Estimates from a network trained on simulations for known or invented materials (not calculations):

a Hf3Ge2 (110)/Ca4Al6O13 (100) junction was studied in ML-r²SCAN+rVV10 (remark: this method failed a lab check), where its work of separation equals 1.71 J/m².
Within ML-r2SCAN, O19Sc2Si7Sn2 (#61) (remark: without LO-TO splitting) is found to have a top optical phonon of 1210 cm⁻¹.